Machine-learning estimates, not calculations

surrogate r²SCAN+rVV10 run on bcc W(110) deposited on LiTl(111) finished: ideal work of separation (W_sep) = 2.42 J m⁻²
surrogate r²SCAN+rVV10 run on Zr₂Se(100) deposited on YZn(110) finished: ideal work of separation (W_sep) = 1.85 J m⁻²